Rough figures, taken from calculations and perturbed at random

| formula | symmetry | system | method | remark | result |
|---|---|---|---|---|---|
| α-Al2O3 | R-3c | Mg on Al's site next to N on O's site | approximate HSE06 | Mg_Al–N_O(+4) can rearrange into a lower defect; Mg_Al–N_O(+4) may not be converged | (+4/+3) thermodynamic transition level above the valence band edge -0.07 eV |
| zinc-blende SiGe | F-43m | P on Si's site next to P on Si's site, an ordered alloy | approximate HSE06 | P_Si–P_Si(0) can rearrange into a lower defect; P_Si–P_Si can rearrange into a lower defect; at or just beyond a band edge in HSE06 | (+1/0) thermodynamic transition level above the valence band edge 1.46 eV |
| β-Ga<sub>2</sub>O<sub>3</sub> | C2/m | sulfur–vacancy defect pair (S<sub>O</sub>–V<sub>Ga</sub>) | approximate HSE06 | S_O–v_Ga can rearrange into a lower defect | (0/-1) thermodynamic transition level above the valence band edge 2.76 eV |
| 2H-Se<sub>2</sub>W | P6<sub>3</sub>/mmc | niobium–vacancy defect pair (Nb<sub>W</sub>–V<sub>W</sub>) | approximate HSE06 | at or just beyond a band edge in HSE06 | (+1/0) thermodynamic transition level above the valence band edge -0.06 eV |
| baddeleyite-type HfO<sub>2</sub> | - | zirconium–zirconium defect pair (Zr<sub>Hf</sub>–Zr<sub>Hf</sub>) | approximate HSE06 | - | (0/-1) thermodynamic transition level above the valence band edge 5.87 eV |
| β-Si3N4 | P63/m | Ge on Si's site next to Mg on Si's site | approximate HSE06 | the host may rearrange around Ge_Si–Mg_Si(+1) | (+1/0) thermodynamic transition level above the valence band edge 0.21 eV |
| molybdenite (MoS<sub>2</sub>) | P6<sub>3</sub>/mmc | carbon–chlorine defect pair (C<sub>S</sub>–Cl<sub>S</sub>) | approximate HSE06 | - | (+1/0) thermodynamic transition level above the valence band edge 0.47 eV |
| 4H-CSi | P6<sub>3</sub>mc | vacancy–vacancy defect pair (V<sub>Si</sub>–V<sub>Si</sub>) | approximate HSE06 | v_Si–v_Si(0) can rearrange into a lower defect; v_Si–v_Si(-1) can rearrange into a lower defect; the host may rearrange around v_Si–v_Si(-1) | (0/-1) thermodynamic transition level above the valence band edge 1.63 eV |
| baddeleyite (O<sub>2</sub>Zr) | - | niobium incorporated on the zirconium sublattice (Nb<sub>Zr</sub>) | approximate HSE06 | - | (0/-1) thermodynamic transition level above the valence band edge 4.15 eV |
| bixbyite In2O3 | Ia-3 | O vacancy | approximate HSE06 | at or just beyond a band edge in HSE06 | (+1/0) thermodynamic transition level above the valence band edge 2.26 eV |
| tetragonal O<sub>3</sub>SrTi | I4/mcm | iron–vacancy defect pair (Fe<sub>Ti</sub>–V<sub>O</sub>) | approximate HSE06 | sensitive to the host's soft mode; the perfect host can distort, which the reference lacks | (+2/+1) thermodynamic transition level above the valence band edge 0.88 eV |
| AsGa | - | silicon–vacancy defect pair (Si<sub>As</sub>–V<sub>As</sub>) | approximate HSE06 | - | (0/-2) thermodynamic transition level above the valence band edge 1.49 eV |
| sphalerite (SZn) | - | silver–sodium defect pair (Ag<sub>Zn</sub>–Na<sub>Zn</sub>) | approximate HSE06 | the host may rearrange around Ag_Zn–Na_Zn(+1) | (+1/0) thermodynamic transition level above the valence band edge 0.51 eV |
| rutile O<sub>2</sub>Sn | - | vacancy–hydrogen defect pair (V<sub>Sn</sub>–H<sub>i</sub>) | approximate HSE06 | v_Sn–H_i(+1) can rearrange into a lower defect; the host may rearrange around v_Sn–H_i(+1); the host may rearrange around v_Sn–H_i(0); v_Sn–H_i can rearrange into a lower defect | (+1/0) thermodynamic transition level above the valence band edge 2.25 eV |
| AlN | - | boron–nitrogen defect pair (B<sub>Al</sub>–N<sub>i</sub>) | approximate HSE06 | - | (+1/0) thermodynamic transition level above the valence band edge 1.21 eV |
| GaInO<sub>4</sub>Zn | P2/m | tungsten–oxygen defect pair (W<sub>In</sub>–O<sub>i</sub>), ordered alloy | approximate HSE06 | the host may rearrange around W_In–O_i(0) | (+1/0) thermodynamic transition level above the valence band edge 3.17 eV |